Output of a DFT surrogate for possibly hypothetical materials (not simulated directly).

La2O2Se (space group P-3m1), (0001) surface, from the bulk band edges by ML-HSE06 -> VBM depth below vacuum 4.93 eV
Sr3In2N4 (space group Pnna), (001) surface, from the bulk band edges by ML-r²SCAN -> VBM depth below vacuum 3.08 eV